| Crystal | Space group | Case | Method | Remark | Result |
|---|---|---|---|---|---|
| Ba4PdPt2Tl6 | P3m1 | - | ML-r²SCAN | - | compression modulus 40 GPa |
| As3Ga3InP | P2_1/c | - | ML-r²SCAN | - | heat of formation -0.4 eV per atom |
| Bi7Co3Ga7PaSr14 | P2_1/m | - | ML-r²SCAN | - | plasma energy 1.0 eV |
| Cu(001) on Ta2Si(101) (CuAl2 structure) | - | - | ML-r2SCAN+rVV10 | this method failed a lab check | work of separation 3.8 J m⁻² |
| KNbO3/PbZr0.75Ti0.25O3 heterostructure, (001) orientation, at the in-plane lattice constant of LaSc0.25In0.75O3 | - | - | an ML model of a dielectric-dependent hybrid + SOC | this method failed a lab check | conduction band offset Ec(PbZr0.75Ti0.25O3) − Ec(KNbO3) 1.1 eV |
| Sr3Ga2N4 | Pnna | - | ML-r²SCAN | - | εs 20 |
| melt-quenched amorphous Co61Si18Ta11P10 | - | - | ML-r²SCAN | a learned potential made the glass | per-atom formation energy -0.2 eV per atom |
| CuF3Na | Cmmm | - | ML-r2SCAN+U and HSE06 | - | εs 7 |
| crystalline Ti3TaC4 deposited on a-HfSiO4 | - | - | ML-r²SCAN | a learned potential made the glass; this method failed a lab check | WF_eff 4.6 eV |
| Sb(0001) on LaOBr(001) (matlockite structure) | - | - | ML-r2SCAN+rVV10 with HSE06 band edges | - | barrier height ΦBn 1.8 eV |
| amorphous Ni87Mg8P5 oxide | - | - | ML-r2SCAN+rVV10 | a learned potential made the glass | Young's modulus of elasticity 104 GPa |
| LuSbSe3 | R-3 | - | ML-r2SCAN+rVV10 | - | estimated bandgap energy 1.2 eV |
| LaRh2Cu3 | P6/mmm | - | ML-r²SCAN | - | heat of formation -0.3 eV per atom |
| Nb8Zn | I4/mmm | - | ML-r²SCAN | - | heat of formation 0.0 eV per atom |
| AgAuPdPt | P-3m1 | - | ML-r²SCAN | - | heat of formation -0.1 eV per atom |
| Ca6SSe5 | C2/m | (10-1) surface | ML-r2SCAN+rVV10 | - | surface energy γ 0.6 J m⁻² |
| HfN(100) contact to 1L PtS2 | - | - | ML-r2SCAN+rVV10 with HSE06 band edges | this method failed a lab check | barrier height ΦBn 1.0 eV |
| GaAs/In0.3125Al0.5Ga0.1875P heterostructure, (001) orientation, at the in-plane lattice constant of In0.25Al0.75As | - | - | ML-HSE06 + SOC | this method failed a lab check | conduction band offset Ec(In0.3125Al0.5Ga0.1875P) − Ec(GaAs) 0.2 eV |
| Ru3Os on amorphous HfSiO4 | - | - | ML-r²SCAN | a learned potential made the glass; this method failed a lab check | WF_eff 4.6 eV |
| C3Hf4Sn2V | P-3m1 | (10-11) surface | ML-GGA-PBEsol | - | work function 3.9 eV |
| Al2SbN | I-42d | - | ML-HSE | - | high-frequency dielectric constant 9 |
| HgZnS (Hg fraction 0.5625)/InAlP (In fraction 0.3125) heterostructure, (001) orientation, at the in-plane lattice constant of GaAs | - | - | ML-HSE06 + SOC | this method failed a lab check | conduction band offset Ec(In0.3125Al0.6875P) − Ec(Hg0.5625Zn0.4375S) 0.9 eV |
| PtRh2V2 | I4/mmm | (105) surface | ML-RPBE | - | RPBE adsorption energy of N -1.5 eV |
| Sr3Nb deposited on a-HfSiO4 | - | - | ML-r²SCAN | a learned potential made the glass | unrelaxed work of separation 2.7 J m⁻² |